Estimates, from a fitted model

Columns: ML-estimated high-frequency dielectric constant; ML-estimated mean atomic volume [Å³]; ML-estimated band gap [electron-volts]; ML-estimated Debye temperature [K]
ZrCoO₃ (R3̄) is 4.41 11.33 2.92 508
K5B8ClO17 is 2.22 13.32 5.92 438
Rb₃FeBi₇Se₆S₇ is 9.3 28.8 0.65 158
EuNb₀.₂P₀.₈O₄ is 3.67 12.32 3.25 425
NbPdI₇ is 7.5 37.0 1.01 110
Ho₂Ba₂Hf₂Pb₂O₁₃ is 4.42 14.21 2.88 384
GaNaSe₂ is 5.4 24.2 2.93 207
Y0.93Ga0.07N (P63mc) is 7.1 14.76 2.29 517